Surrogate-model predictions

Compound & Symmetry & Case & Functional & Migration barrier [eV] \\
\hline
α-quartz silica & P3$_2$21 & diffusion of interstitial vanadium, charge state +1 & ML-predicted HSE06 & 0.69 \\
corundum alumina & R$\bar{3}$c & Na–vacancy pair moving on the Al sublattice, charge state -5 & ML-predicted HSE06 & 2.41 \\
tetragonal zirconia & P4$_2$/nmc & diffusion of interstitial S, charge state -2 & ML-estimated r2SCAN & 1.21 \\
wurtzite gallium nitride & P6$_3$mc & diffusion of interstitial Ti, charge state +1 & ML-estimated r2SCAN & 1.7 \\
AlN & P63mc & Sb migration by the vacancy mechanism, wurtzite, on Al's site, paired with a vacancy of Al, charge -1 & ML-HSE06 & 3.04 \\
GaP & F-43m & Mn migration by the interstitial mechanism, zinc-blende, charge +1 & ML-predicted HSE06 & 0.53 \\
bixbyite scandium oxide & Ia$\bar{3}$ & diffusion of interstitial vanadium, charge state +2 & ML-predicted r2SCAN & 2.21 \\
garnet YAG & Ia$\bar{3}$d & diffusion of interstitial Te, charge state -2 & estimated HSE06 & 1.18 \\
monoclinic hafnium oxide & P2$_1$/c & diffusion of interstitial Ru, charge state +1 & ML-estimated r2SCAN & 3.08 \\
rutile tin dioxide & P4$_2$/mnm & Fe–vacancy pair moving on the Sn sublattice, charge state -4 & ML-r2SCAN & 2.5 \\
rock-salt tantalum carbide & Fm$\bar{3}$m & Au–vacancy pair moving on the Ta sublattice & ML-estimated r2SCAN & 4.37 \\
diamond-cubic silicon & Fd$\bar{3}$m & Na–vacancy pair moving on the Si sublattice, charge state -2 & ML-r2SCAN & 2.3 \\